Estimated by a model fitted to DFT

Q: What does surrogate hybrid DFT (HSE06) give for Fe on Hf's site next to interstitial Li in monoclinic HfO2 in P21/c (remark: shallow levels aren't counted)?
A: The (+1/+2) double donor level above the valence band is 0.39 eV.

Task: estimate the estimated hybrid DFT (HSE06) result for Re on C's site next to a vacancy of C in 4H-SiC in P63mc (remark: shallow levels aren't counted).
Answer: (+2/+3) triple donor level above the valence band 0.7 eV